These calculated values have been blurred a little, so none is exact

At the approximate HSE06 level, a nearest-neighbor pair of an O vacancy and substitutional Sn on the Si sublattice in α-quartz SiO2 (remark: the host may rearrange around Sn_Si–v_O(-2)) shows a -1/-2 level below the conduction band minimum of 0.98 eV.